ML estimates for known or invented materials:

ML-r²SCAN+rVV10 run on Mg3SO2 (I4/m) finished: m_h* (∥ c) = 1.60 m_e